Within ML-r2SCAN with HSE06's shift, amorphous Si64Ti36 oxynitride with 25% N (remark: a learned potential made the glass; this method failed a lab check) is found to have a predicted Tauc gap of 3.70 eV. rhombohedral CaPdF₆(011̄2) on a hexagonal AlN(101̄0) substrate was studied in ML-r2SCAN+rVV10 with HSE06 band edges, where its valence band discontinuity ΔE_v (positive if higher in the film) equals -1.99 eV.